Neural-network predictions (not calculations)

Task: estimate the ML-r2SCAN result for K3ScGd2O6 (space group C2/m).
Answer: energy difference between the first and second conduction bands 0.26 eV

Task: estimate the ML-r2SCAN result for YCoMgGe2 (space group I-4m2).
Answer: elastic stiffness C12 48 GPa

Q: What does ML-r2SCAN give for Ga3Fe2Si3 (space group Cm)?
A: The volume magnetization μ0M is 0.006 T.

Q: What does ML-HSE06 + SOC give for MgS0.5Se0.4375Te0.0625/In0.75Ga0.25As0.9375P0.0625 on GaAs(001)?
A: The estimated bandgap of MgS₀.₅Se₀.₄₃₇₅Te₀.₀₆₂₅ is 3.20 eV.